These calculated values have been blurred a little, so none is exact.

For a F-for-C substitution next to a P-for-Si substitution in 4H-SiC (P63mc), approximate HSE06 gives the binding energy (positive if they attract) (between neutral defects) as 1.66 eV.
In the approximate r2SCAN+rVV10 description of the orthorhombic perovskite-type sodium tantalate (001)–ruthenium(0001) interface (remark: this method failed a lab check: a work of adhesion's change between two substrates), the work of separation is 1.3 J/m².
System: H solute in Ti at 750 K; functional: approximate r2SCAN; free energy of segregation to grain boundaries: about -0.31 eV.
For B solute in Ru at 750 K, we find the approximate r2SCAN segregation energy at the deepest site to be -2.09 eV.
Turning to interstitial oxygen at the interface of Si0.5Ge0.5 grown on (111)-oriented silicon (1.95×10¹⁴ cm⁻²) (remark: the alloy is an ordered stand-in), the approximate HSE06 segregation energy (from the interior of Si0.5Ge0.5) amounts to about 0.1 eV.
The predicted work of separation for I41/amd dimolybdenum nitride (100) deposited on P63/mmc ruthenium(10-10), using approximate r2SCAN+rVV10, is 5.10 J/m².
For the activation energy of diffusion for V_{Nb}-mediated In_{Nb} diffusion in bcc Nb, the approximate r2SCAN value is 2.53 eV.
Q: What is the approximate HSE06 binding energy (positive if they attract) (Fermi level at the valence band's top) for a Ge-for-Ga substitution next to an In-for-Ga substitution in wurtzite GaN? A: about 0.25 eV.
With exchange and correlation described by approximate r2SCAN, the conduction band offset (GaP less Si) for the interface of GaP on Si(001) is 0.34 eV.
The approximate r2SCAN functional places the migration barrier (in all three dimensions) for La migration by the interstitial mechanism in InP (F-43m, zinc-blende, charge +3) at about 1.04 eV.
The table lists the approximate r2SCAN (VASP, relaxed, k points: 4) segregation energy from the bulk for a-Ti0.50Si0.50/Si interface model 9 with As_Si in plane 4 (site 4, 4 Si in the first shell) as about -0.07 eV.
Density functional theory with approximate HSE06 puts the partition energy (inside Ge less inside Si) for interstitial O at the Ge/Si(111) interface (1.95×10¹⁴ cm⁻²) at about 1.45 eV.
In approximate HSE06, the binding energy (positive if they attract) (Fermi level at the conduction band's bottom) associated with an Al-for-Zn substitution next to a F-for-O substitution in indium gallium zinc oxide (InGaZnO4) (P2/m, ordered alloy structure) is -0.6 eV.
With the approximate r2SCAN functional, the transition level above valence band (+2/+1) for N on O's site next to Sn on Ga's site in β-Ga2O3 (C2/m) works out to about 0.22 eV.
If approximate r2SCAN is used for Si migration by the vacancy mechanism in GaSb (F-43m, zinc-blende, on Ga's site, paired with a vacancy of Ga, charge -2), the resulting migration barrier (in all three dimensions) is about 1.96 eV.
